Estimates from a network trained on simulations for known or invented materials

Task: estimate the ML-r2SCAN result for Ba₃Y₂MoO₉ (space group C2/c).
Answer: below-gap reflectance 0.13

Q: What does ML-r2SCAN give for CsTh2(PO4)3 (space group C2/c)?
A: The DOS effective mass m*_DOS (holes) is 7 m_0.